{"formula": "Ag2Cr3HfS8", "sg": "Pmna", "case": "Cr and Hf on each other's sites, charge: 0", "xc": "ML-r2SCAN", "site-exchange energy for two neighboring atoms [eV]": -0.1}
{"formula": "Ru3NiIn4", "sg": "Pmmm", "xc": "ML-r2SCAN", "modulus of rigidity (G) [GPa]": 82}
{"formula": "tetragonal Si3Ge(112) [diamond structure (110)]/fluorite-type HgF2(110) interface", "xc": "ML-r2SCAN+rVV10", "remark": "this method failed a lab check", "ideal work of separation (W_sep) [J/m²]": 3.5}
{"formula": "Ba3Hf2In2GaSe9", "sg": "P1", "xc": "ML-r2SCAN+rVV10", "estimated VBM–CBM gap [eV]": 0.1}
{"formula": "Ca7RhAu4", "sg": "Cm", "xc": "ML-r2SCAN", "Drude plasma frequency [eV]": 2.6}
{"formula": "LaScAs2", "sg": "R-3m", "xc": "ML-r2SCAN+rVV10", "bulk modulus K [GPa]": 81}
{"formula": "Cs3Cd2Br7", "sg": "I4/mmm", "xc": "ML-r2SCAN+rVV10", "effective mass of electrons [m_0]": 0.4}
{"formula": "monoclinic YbZnP4", "sg": "C2, #5", "xc": "ML-HSEsol", "estimated VBM–CBM gap [eV]": 0.8}